crystal  space group  theory  remark  result
Ca(111)–Al$_2$O$_3$(01$\bar{1}$2) (corundum structure) interface  -  ML-r²SCAN+rVV10  this method failed a lab check  work of adhesion (at most twice the metal's surface energy) 1.13 J/m²
Gd$_6$SeO$_{12}$  R$\bar{3}$, rhombohedral  ML-DFT-r2SCAN  -  electron mass (along c) 1.01 m_e
BaCdAg$_9$Hg$_5$  C2/m, monoclinic  ML-DFT-r2SCAN  -  states at Fermi level 0.318 per eV per atom
Ba$_2$OI$_2$  Ibam, orthorhombic  ML-r²SCAN with spin–orbit coupling  -  r2SCAN gap with the coupling 3.30 eV